Estimated by a model fitted to DFT

ML-predicted HSE06 run on monoclinic HfO2, one As atom in place of a host O atom and the F_O substitutional defect on neighbouring sites (remark: shallow levels aren't counted) finished: transition level above valence band (+6/+4) = 1.49 eV